Calculated results with some random noise added

At the approximate HSE06 level, the Al_Hf substitutional defect paired with one Sc atom in place of a host Hf atom at nearest-neighbour distance in ferroelectric orthorhombic HfO2 (remark: the host may rearrange around Al_Hf–Sc_Hf(0)) shows a binding energy for Al_Hf(0) + Sc_Hf(0) → Al_Hf–Sc_Hf(0) of 1.66 eV. At the approximate DFT-HSE06 level, a vanadium-for-silicon substitution neighboring a sulfur-for-carbon substitution in 4H-carborundum shows a binding energy (positive if they attract) (between neutral defects) of 2.64 eV.